# Output of a DFT surrogate for possibly hypothetical materials

[ML-HSE06 + SOC] In0.4375Ga0.5625As/AlSb on InAs0.875P0.125(001) (remark: this method failed a lab check): E_c(second layer) - E_c(first layer) = 1.22 eV
[ML-HSE06] CuSeP (space group R3m, rhombohedral): predicted band gap = 0.05 eV
[ML-r2SCAN with hybrid band edges] a-Ti0.9Ta0.1O2.05/GaSb interface (remark: a learned potential made the glass; this method failed a lab check): electron injection barrier = 0.80 eV
[an ML model of the study of a defect (r2SCAN, against HSE06's band edges)] CuO (space group Fm-3m), interstitial B (remark: further charges may be stable): ΔE_f of the defect at midgap under optimal growth conditions for its formation = 3.64 eV
[ML-r2SCAN+rVV10] BiSc4Te3 (bismuth scandium telluride) (space group R-3m, rhombohedral): shear modulus = 35.8 GPa
[an ML model of a dielectric-dependent hybrid + SOC] β-Al1.25Ga0.75O3/β-Al1.5Ga0.5O3, pseudomorphic on β-Al0.5In0.25Ga1.25O3(−201) (remark: this method failed a lab check): E_v(first layer) - E_v(second layer) = 0.09 eV
[ML-r2SCAN] Ta8C6N3 (space group P-31m, trigonal), neutral point defect v_N, in the nitrogen-rich limit: defect formation energy = 1.82 eV
[ML-r2SCAN] CsZn(AlF4)3 (space group R-3, rhombohedral): E_form = -3.61 eV atom⁻¹
[ML-r2SCAN+rVV10] ZnYInTe3 (zinc yttrium indium telluride) (space group Cmcm, orthorhombic): incompressibility = 26.7 GPa
[ML-r2SCAN+rVV10] Ti10In3Sb3 (titanium indium antimonide) (space group P-62m, hexagonal), (10-12) surface: work function = 4.21 eV
[ML-r2SCAN+rVV10] RhSI2Br (space group P3112, trigonal): CBM effective mass = 1.12 m0
[ML-r2SCAN+D4] Cr2TeSe3I4 (space group P1, triclinic): incompressibility = 15.3 GPa
[ML-r2SCAN] Hf-Ti-Pd compound Hf2Ti3Pd4 (space group Pnma, orthorhombic), (021) surface: work function = 3.94 eV
[ML-r2SCAN with HSE06 band edges] ZnInRuO4 (zinc indium ruthenium oxide) (space group R3m, rhombohedral), point defect Ir_Ru, at the allowed chemical potentials that minimize its formation energy (remark: further charges may be stable): E_form (E_F at midgap) = -0.06 eV
[ML-r2SCAN+rVV10 with HSE06 band edges] SnO2(100) covered by InGaZnO4(11-20): E_v(film) - E_v(substrate) = 0.89 eV
[ML-r2SCAN+rVV10] a-Al0.7Hf0.18Ti0.12Ox (remark: a learned potential made the glass): formation energy = -3.34 eV atom⁻¹
[ML-r2SCAN] Li2Sr2TeO6 (space group C2/m, monoclinic) (remark: without LO-TO splitting): maximum zone-center phonon frequency (no LO-TO splitting) = 711 1/cm
[ML-r2SCAN] BaNb2O6 (space group Pna21), (011) surface: surface energy γ = 0.94 J m-2
[ML-r2SCAN+rVV10] amorphous Si89Ca11 oxynitride with 18% N (remark: a learned potential made the glass): formation energy = -2.61 eV atom⁻¹
[ML-r2SCAN+rVV10] NiAl(110)/CaMoO4(001) stack (remark: this method failed a lab check): separation work = 0.68 J m-2
[ML-r2SCAN] In-Ga compound In8Ga (space group I4/mmm, tetragonal), neutral point defect v_Ga, in the gallium-rich limit: defect formation energy = 0.01 eV
[ML-r2SCAN] H2ZnAl2(CN2)5 (space group C222): electronic contribution to the dielectric constant from r2SCAN = 2.82
[an ML model of a dielectric-dependent hybrid + SOC] LaSc0.25In0.75O3/AgSbO3 on PbZr0.25Ti0.75O3(001) (remark: this method failed a lab check): E_c(second layer) - E_c(first layer) = -3.98 eV
[ML-r2SCAN+rVV10 with HSE06 band edges] Ta2AlC(0001)/SnF4(001) interface (remark: this method failed a lab check): Φ_Bn = 0.02 eV